Estimated by a model fitted to DFT

ML-predicted r2SCAN+rVV10 predicts that monoclinic Ta2Te3(20-1) on hexagonal AuSn(10-11) has an ideal work of separation (W_sep) of 0.7 J/m². ML-predicted r2SCAN+rVV10 gives hexagonal zinc(0001) on hexagonal magnesium diboride (10-10) an ideal work of separation (W_sep) of 2.2 J/m². ML-predicted r2SCAN+rVV10 gives a CuPd(110)/La-terminated X1 oxyorthosilicate-structured lanthanum oxyorthosilicate (010) stack (remark: this method failed a lab check: a work of adhesion's change between two substrates) a separation work of 1.2 J/m². ML-predicted r2SCAN+rVV10 gives tetragonal dimolybdenum nitride (001) on rhombohedral KNdTe2(10-14) (remark: this method failed a lab check: work of separation) an ideal work of separation (W_sep) of 1.2 J/m². ML-predicted r2SCAN+rVV10 predicts that cubic lanthanum monotelluride (100) on cubic Nb3Pt(100) has an ideal work of separation (W_sep) of 2.1 J/m². ML-predicted r2SCAN+rVV10 gives Pm-3m LaPd3(100) on P4/nmm TaMoN(001) an ideal work of separation (W_sep) of 2.2 J/m². ML-predicted r2SCAN+rVV10 predicts that hexagonal magnesium telluride (11-20) on orthorhombic zinc monoantimonide (100) has an ideal work of separation (W_sep) of 0.4 J/m². ML-predicted r2SCAN+rVV10 gives tetragonal NbGa3(001) on monoclinic lanthanum tantalate (100) (remark: this method failed a lab check: work of separation) an ideal work of separation (W_sep) of 1 J/m². ML-predicted r2SCAN+rVV10 gives Ta(110) on Cu2O(111) (cuprite structure) (remark: this method failed a lab check: a work of adhesion's change between two substrates) a separation work of 3.6 J/m². ML-predicted r2SCAN+rVV10 gives cubic boron arsenide (100) on cubic magnesium ditelluride (100) an ideal work of separation (W_sep) of 1.2 J/m². ML-predicted r2SCAN+rVV10 predicts that orthorhombic LaRh(010) on cubic TmAu(111) has an ideal work of separation (W_sep) of 2.1 J/m². ML-predicted r2SCAN+rVV10 predicts that orthorhombic indium vanadate (010) on monoclinic tantalum oxynitride (100) has an ideal work of separation (W_sep) of 1.1 J/m². ML-predicted r2SCAN+rVV10 predicts that cubic HoTl(111) on orthorhombic indium monosulfide (010) (remark: this method failed a lab check: work of separation) has an ideal work of separation (W_sep) of 2.2 J/m². ML-predicted r2SCAN+rVV10 predicts that Fm-3m TiN(100) on R-3 Ba2BiSbO6(01-12) (remark: this method failed a lab check: work of separation) has an ideal work of separation (W_sep) of 0.9 J/m². ML-predicted r2SCAN+rVV10 gives Im-3m Li(111) on P63/mmc V2GaC(0001) an ideal work of separation (W_sep) of 2.3 J/m². ML-predicted r2SCAN+rVV10 predicts that titanium disilicide (010) [Fddd] on cubic gold(100) has an ideal work of separation (W_sep) of 2.8 J/m². ML-predicted r2SCAN+rVV10 predicts that cubic dirhodium phosphide (110) on tetragonal CZTSe(100) (remark: this method failed a lab check: work of separation) has an ideal work of separation (W_sep) of 1.7 J/m². ML-predicted r2SCAN+rVV10 predicts that orthorhombic HfGeTe4(010) on rhombohedral KTbS2(0001) has an ideal work of separation (W_sep) of 0.2 J/m². ML-predicted r2SCAN+rVV10 predicts that rhombohedral PtCoO2(0001) on tetragonal lanthanum oxybromide (001) (remark: this method failed a lab check: work of separation) has an ideal work of separation (W_sep) of 1.2 J/m². ML-predicted r2SCAN+rVV10 gives a niobium(110)/rock salt-structured hafnium carbide (001) stack (remark: this method has passed no lab check, and failed one on pairs that react) a separation work of 3.3 J/m². ML-predicted r2SCAN+rVV10 gives cubic ScNi2(111) on cubic Co2FeAl(100) an ideal work of separation (W_sep) of 4 J/m². ML-predicted r2SCAN+rVV10 gives tungsten(111) [Pm-3n] on orthorhombic Ag3Sn(100) an ideal work of separation (W_sep) of 3.3 J/m². ML-predicted r2SCAN+rVV10 gives tetragonal NbGa3(112) on rhombohedral tellurium trioxide (01-12) (remark: this method failed a lab check: work of separation) an ideal work of separation (W_sep) of 3.5 J/m². ML-predicted r2SCAN+rVV10 predicts that cubic copper niobium selenide (110) on cubic silicon(110) has an ideal work of separation (W_sep) of 1.2 J/m². ML-predicted r2SCAN+rVV10 predicts that cubic LiGa(100) on hexagonal beryllium(0001) has an ideal work of separation (W_sep) of 1.8 J/m². ML-predicted r2SCAN+rVV10 gives cubic trichromium silicide (111) on cubic tantalum carbide (100) an ideal work of separation (W_sep) of 4.1 J/m². ML-predicted r2SCAN+rVV10 gives P6/mmm NbAu2(10-10) on Pbcn Mo2C(111) an ideal work of separation (W_sep) of 4.9 J/m². ML-predicted r2SCAN+rVV10 predicts that cubic palladium(111) on tetragonal barium trisulfide (001) (remark: this method failed a lab check: work of separation) has an ideal work of separation (W_sep) of 1.8 J/m². ML-predicted r2SCAN+rVV10 gives P4132 Nb3Al2C(110) on R-3m KHoS2(0001) (remark: this method failed a lab check: work of separation) an ideal work of separation (W_sep) of 0.7 J/m². ML-predicted r2SCAN+rVV10 predicts that tetragonal Nb3Si2(100) on hexagonal CaAgAs(10-10) (remark: this method failed a lab check: work of separation) has an ideal work of separation (W_sep) of 2.3 J/m². ML-predicted r2SCAN+rVV10 predicts that cubic iridium(110) on cubic aluminum phosphide (100) (remark: this method failed a lab check: work of separation) has an ideal work of separation (W_sep) of 4.1 J/m². ML-predicted r2SCAN+rVV10 predicts that tetragonal Ga2AsP(100) [zincblende (110)] on tetragonal tin monoxide (001) has an ideal work of separation (W_sep) of 0.5 J/m².